Estimated by a model fitted to DFT

rutile IrO2(101) grown on fcc Co(110) / ML-r²SCAN+rVV10 / separation work: 3.2 J m-2
Al(001) on an Y2Si2O7(110) substrate / ML-r²SCAN+rVV10 (remark: this method failed a lab check: a work of adhesion's change between two substrates) / ideal work of separation (W_sep): 0.92 J m-2
P42/mnm MgF2(110) on R-3m UO2F2(0001) / ML-r²SCAN+rVV10 / separation work: 0.29 J m-2
La(111) on an Al-terminated AlB2(0001) substrate / ML-r²SCAN+rVV10 (remark: this method has passed no lab check, and failed one on pairs that react) / ideal work of separation (W_sep): 2.43 J m-2